# Neural-network predictions (not simulated directly)

According to ML-r²SCAN, RuRaO5 in R-3c, no. 167 has a formation energy of -1.40 eV per atom. At the ML-HSE level, the (013) facet of Ge5Cl4O in Imm2, no. 44 (from the bulk band edges) shows an ionization energy of 5.68 eV. At the ML-r²SCAN level, a solid solution of ruthenium in titanium at a temperature of 400 K shows a free energy of segregation to grain boundaries of -0.53 eV. At the ML-r2SCAN+rVV10 level, Cs12Ge5BiCuTa5Te20Se4 in F222, no. 22 shows a formation energy of -0.80 eV per atom. According to ML-r2SCAN+rVV10, a-In0.63Sn0.21Zn0.16Ox (remark: a learned potential made the glass) has a Young's modulus of 111 GPa. According to an ML model of a dielectric-dependent hybrid + spin-orbit coupling, the β-Al0.5In0.25Ga1.25O3–β-(Al0.375Ga0.625)2O3 heterointerface grown on β-Al0.75In0.5Ga0.75O3(001) (remark: this method failed a lab check) has an electron barrier from the first layer into the second of 0.37 eV. At the ML-HSE level, a-Se0.42Sb0.26Si0.19As0.13 (remark: a learned potential made the glass) shows an estimated gap without tail states of 1.87 eV. According to an ML model of a dielectric-dependent hybrid + spin-orbit coupling, the AgNbO3–KTaO3 heterointerface grown on KTa0.5Sb0.5O3(001) (remark: this method failed a lab check) has an electron barrier from the first layer into the second of 0.64 eV. At the ML-HSE level, the (131) surface of Ca(GaH4)2 in Fddd (from the bulk band edges) shows an ionization energy of 7.43 eV. At the ML model of a dielectric-dependent hybrid + spin-orbit coupling level, the Ba0.5Pb0.5ZrO3–Ca0.5Pb0.5ZrO3 heterointerface grown on AgSbO3(001) (remark: this method failed a lab check) shows an electron barrier from the first layer into the second of 0.75 eV. At the ML-r²SCAN level, CaNi4Si3 in P21/m shows a shear modulus of 62 GPa. At the ML-r²SCAN level, the (100) facet of AuMg2Sr in Cmcm, no. 63 shows a work function of 3.16 eV. According to ML-r²SCAN, the (110) facet of Tc3Sc2Si4 in P21/c, no. 14 has a surface energy of 2.09 J/m². According to ML-r2SCAN+rVV10 with HSE06 band edges, a face-centered cubic Au(110) contact to cubic NaBr(100), coincidence cell 2 (remark: this method failed a lab check) has an electron barrier of 2.50 eV. At the ML-r²SCAN level, a dilute Cu solute in Sn in P63/mmc shows a heat of solution from its element of 1.18 eV. According to ML-r2SCAN with HSE06 band edges, N_O in yttrium(III) oxide in Ia-3, no. 206 (in the growth that favours it most) (remark: further charges may be stable) has a formation energy with Fermi level in mid gap of 1.73 eV.